Approximate values from a learned model for possibly hypothetical materials (not first-principles results):

With ML-r²SCAN+rVV10 with HSE06 band edges, we obtain for the P6₃/mmc Al₅C₃N (0001)/P6̄m2 GaSe (0001) heterointerface, coincidence cell 2 a valence-band offset (Al₅C₃N minus GaSe) of 0.76 eV. Calculations on I41/a NbO2(100) on Fm-3m PbSe(110) with ML-r²SCAN+rVV10 with HSE06 band edges yield a valence-band offset (NbO₂ minus PbSe) of -0.37 eV. With ML-r²SCAN+rVV10 with HSE06 band edges, we obtain for the Ia3̄ Sc₂O₃ (100)/Fd3̄m Si (110) heterointerface a valence-band offset (Sc₂O₃ minus Si) of -3.53 eV. With ML-r²SCAN+rVV10 with HSE06 band edges, we obtain for the R3̄m RbErS₂ (0001)/I4̄2d CuGaSe₂ (110) heterointerface (remark: 4f levels left out) a valence-band offset (RbErS₂ minus CuGaSe₂) of 1.06 eV. With ML-r²SCAN+rVV10 with HSE06 band edges, we obtain for the Pmc2₁ AlGaN₂ (010) [wurtzite (10-10)]/P4̄m2 InGaSb₂ (100) [zincblende (110)] heterointerface a valence-band offset (AlGaN₂ minus InGaSb₂) of -2.21 eV. Calculations on the Pnma CaSc₂O₄ (001)/F4̄3m GaAs (111)B heterointerface with ML-r²SCAN+rVV10 with HSE06 band edges yield a valence-band offset (CaSc₂O₄ minus GaAs) of -3.02 eV. With ML-r²SCAN+rVV10 with HSE06 band edges, we obtain for the Pmc2₁ ScAlN₂ (010) [wurtzite (10-10)]/Pnma Na₂S₅ (110) heterointerface a valence-band offset (ScAlN₂ minus Na₂S₅) of 0.06 eV. With ML-r²SCAN+rVV10 with HSE06 band edges, we obtain for P63/mmc MoS2(0001) on I41/amd CaCrO4(110) a valence-band offset (MoS₂ minus CaCrO₄) of 2.81 eV.